Rough figures, taken from calculations and perturbed at random.

With exchange and correlation described by approximate r2SCAN+rVV10 with HSE06 band edges, the hole barrier from the lower sheet into the upper for PtSeTe on HfSeS (remark: unreliable, as it has next to no gap; this method failed a lab check: barrier for holes) is -1.06 eV.
Approximate r2SCAN+rVV10 with HSE06 band edges hole barrier from the lower sheet into the upper for monolayer GaGeTe stacked on monolayer ZrNCl (remark: this method failed a lab check: barrier for holes): -2.3 eV.
Estimated hole barrier from the lower sheet into the upper for monolayer Bi₂Se₃ stacked on monolayer InSe (remark: this method failed a lab check: barrier for holes) (approximate r2SCAN+rVV10 with HSE06 band edges): about -0.09 eV.
For monolayer In2Se3-oct stacked on monolayer WSTe (remark: unreliable, as it has next to no gap; this method failed a lab check: barrier for holes), approximate r2SCAN+rVV10 with HSE06 band edges gives the hole barrier from the lower sheet into the upper as 1.20 eV.
Checked the approximate r2SCAN+rVV10 with HSE06 band edges hole barrier from the lower sheet into the upper for MgPSe3 on SnSe2 (remark: this method failed a lab check: barrier for holes) and got about 0.33 eV.
Note on monolayer PtS₂ stacked on monolayer PtSSe (remark: this method failed a lab check: barrier for holes): hole barrier from the lower sheet into the upper with approximate r2SCAN+rVV10 with HSE06 band edges is 0.88 eV.
At the approximate r2SCAN+rVV10 with HSE06 band edges level, the hole barrier from the lower sheet into the upper for monolayer CaFI stacked on monolayer PtSSe (remark: this method failed a lab check: barrier for holes) is about 0.86 eV.
Evaluating the hole barrier from the lower sheet into the upper for monolayer Mg(OH)₂ stacked on monolayer GaS (remark: this method failed a lab check: barrier for holes) with approximate r2SCAN+rVV10 with HSE06 band edges gives about -1.44 eV.
In approximate r2SCAN+rVV10 with HSE06 band edges, the hole barrier from the lower sheet into the upper associated with monolayer BiOI stacked on monolayer MoSi₂N₄ (remark: this method failed a lab check: barrier for holes) is about 1.4 eV.
